Compound  Space group  Method  Absorptive part of the interband relative permittivity at 5 eV
Ge3Mg4Si2Sr4Ti6  P4mm  ML-r2SCAN  6.8
Au2Cu3In3  P-62m  ML-r2SCAN  4.3